Surrogate-model predictions

[ML-predicted hybrid DFT (HSE06)] monoclinic hafnium oxide (space group P21/c, monoclinic), interstitial vanadium atom paired with interstitial O: binding energy of the complex for Fermi level at the conduction band minimum (positive means attraction) = -0.18 eV